The (0 0 1) facet of Y3Pt2Ge3 (yttrium platinum germanide) (No. 63) was studied in ML-r2SCAN, where its surface energy equals 1.25 J/m².